# Values estimated by a neural network

formula & symmetry & theory & bulk modulus B [GPa] \\
\hline
AgBiCeSe$_4$ & #82 & ML-r2SCAN+rVV10 & 46 \\
Br$_6$HgRb$_4$ & #167 & ML-r2SCAN+rVV10 & 16 \\